Surrogate-model predictions

Crystal; Case; Theory; Charge-neutral pair binding energy [eV]
c-In2O3; empty O lattice site and Sc substituting for In on neighbouring sites; ML-estimated HSE06; -0.01